ML-DFT-r2SCAN gives Sr₂ZrTaO₆ (P2₁/c, #14) an energy of formation of -3.35 eV per atom.